ML-r2SCAN+rVV10 gives tetragonal Mo2PbCr5N4 (I4/mmm) a predicted band gap of 0.00 eV.